Predictions of a model fitted to DFT for possibly hypothetical materials (not first-principles results).

We ran ML-r²SCAN on CaRhSbS₆ (P312) and found that its compression modulus is 45.6 GPa.
When Ba₄Sc₂Si₂O₁₁ (I4/mmm) is calculated with ML-HSE06, the estimated band-gap energy is 4.55 eV.
We ran ML-r²SCAN on the (001) surface of ZrMo2S4 (C2/m) and found that its surface formation energy is 0.62 J/m^2.
We ran ML-r²SCAN on the (001) surface of Zr₃TiMo₈O₃₂ (C2) and found that its surface formation energy is 0.45 J/m^2.
We ran ML-HSE06 on the (010) surface of AgCrP2Se6 (P2/c) (from the bulk band edges) and found that its IP is 5.92 eV.
We ran ML-r²SCAN on UVO₃(AsO₄)(SeO₄) (P1̄) and found that its r2SCAN high-frequency relative permittivity is 3.54.
When Co at the Mg position (CoMg) in CuMgAuO₄ (Imma) is calculated with ML-HSE06 (remark: further charges may be stable), the (0/-) CTL above the VBM is 1.94 eV.
We ran ML-r²SCAN+rVV10 on Pm-3m AuZn(111) on P63/mmc HfTe2(0001) (remark: this method failed a lab check) and found that its work per unit area to separate the interface into two free surfaces is 0.69 J/m^2.
When LaPd3 on InAlP2(001) is calculated with ML-r²SCAN with HSE06 band edges (remark: this method failed a lab check), the n-SBH is 1.06 eV.
When the (100) surface of NaZnRe₄BCl₁₄O₉ (P1̄) is calculated with ML-r²SCAN+rVV10, the IP is 6.72 eV.
When ZrTaOs2SbTe (P-4m2) is calculated with ML-DD-r²SCANH with spin-orbit coupling, the estimated band-gap energy is 0.88 eV.
When Cs₂Zn₂O₃ (P2₁/c) is calculated with ML-r²SCAN, the hole effective mass mh* is 3.7 m0.
We ran ML-r²SCAN on Y₄Sc₈Ge₃Pt₂₇ (Fmmm) and found that its estimated band-gap energy is 0.00 eV.
When the hexagonal InGaO₃ (101̄0)/tetragonal Pr₂O₂Te (101) interface is calculated with ML-r²SCAN+rVV10 with HSE06 band edges (remark: 4f levels left out), the valence-band edge of InGaO₃ above that of Pr₂O₂Te is -2.95 eV.
We ran ML-r²SCAN with HSE06 band edges on P at the Si position (PSi) in Cu₂CdSiSe₄ (Pmn2₁) (in the growth environment that most promotes this defect) (remark: further charges may be stable) and found that its ΔHf (EF = E_VBM + Eg/2) is 1.61 eV.
We ran ML-r²SCAN with HSE06 band edges on RuZn3 on diamond(001) (remark: this method failed a lab check) and found that its n-SBH is 4.63 eV.
We ran ML-r²SCAN on Pt₂PdIn (P2₁/m) and found that its formation enthalpy is -0.42 eV per atom.
When Sr₆Ca₂AgPd₃Au₈ (R3m) is calculated with ML-r²SCAN+rVV10, the formation enthalpy is -0.70 eV per atom.
We ran ML-r²SCAN on CuAl on InP(110) and found that its specific interfacial energy is 0.95 J/m^2.
When melt-quenched amorphous SiTiTaOxNy (Si:Ti:Ta = 85:10:5, O:N = 94:6) is calculated with an ML model of a learned potential, the mass per unit volume is 2.56 g/cm³.
When monolayer SnO on NbN(100) is calculated with ML-r²SCAN+rVV10, the unrelaxed separation energy per unit area is 1.16 J/m^2.
We ran ML-r²SCAN on Al₂MoO₆ (Pbcm) (T = 300 K) and found that its lattice thermal conductivity κ_pure of isotopically pure material is 8.9 W m-1 K-1.
When the (103) surface of V3Ni11S2 (I4/mmm) is calculated with ML-RPBE, the DFT-RPBE adsorption energy E_ads of H is -0.58 eV.
When melt-quenched amorphous phosphorus zinc niobium tungsten oxide (P₀.₆₇Zn₀.₁₃Nb₀.₁₃W₀.₀₇O₂.₃₄) is calculated with ML-r²SCAN+rVV10 (remark: a learned potential made the glass), the elastic modulus is 54 GPa.
When FeIn(ScO3)2 (R-3) is calculated with ML-r²SCAN+U, the estimated band-gap energy is 2.85 eV.
When Sc₆HgAs₃Se₂ (Pmmn) is calculated with ML-r²SCAN+D4, the compression modulus is 86 GPa.
When the monolayer α-In₂Se₃ (octahedral In down)/1T-TaSe₂ interface is calculated with ML-r²SCAN+rVV10, the unrelaxed separation energy per unit area is 0.26 J/m^2.
We ran ML-HSE06 on La₃₂Ge₇Bi₁₆Te (P4mm) and found that its estimated band-gap energy is 0.00 eV.
We ran ML-r²SCAN on Sc₂ZrCoCu₂Al₃ (Amm2) and found that its estimated band-gap energy is 0.00 eV.
We ran ML-r²SCAN with HSE06 band edges on Mn at the Ga position (MnGa) in indium gallium zinc oxide (Cmcm) (in the growth environment that most promotes this defect) (remark: further charges may be stable) and found that its ΔHf (EF = E_VBM + Eg/2) is 0.37 eV.
We ran an ML model of a dielectric-dependent hybrid + SOC on the BiYO₃/SrₓPb₁₋ₓHfO₃ (x = 0.5) heterojunction on a (001) NaSbO₃ substrate (remark: this method failed a lab check) and found that its conduction-band edge of Sr₀.₅Pb₀.₅HfO₃ above that of BiYO₃ is -0.03 eV.
When melt-quenched amorphous B-P-Ta (19 at.% P and 11 at.% Ta, balance B) is calculated with ML-r²SCAN (remark: a learned potential made the glass), the density (d) is 6.37 g/cm³.